Estimated by a model fitted to DFT

R-3m Bi(01-12) on Pbcn V2C(010)
functional: ML-r2SCAN+rVV10
work of interfacial separation: 2.64 J/m^2

Ba₅Ta₄O₁₅ (0001) deposited on cubic GaN (111)B
functional: ML-r2SCAN+rVV10
work of interfacial separation: 1.43 J/m^2

LaRu₂ (110) deposited on V₃B₄ (001)
functional: ML-r2SCAN+rVV10
work of interfacial separation: 4.81 J/m^2

I41/amd WB(001) on R-3m MoB2(10-14)
functional: ML-r2SCAN+rVV10
work of interfacial separation: 3.62 J/m^2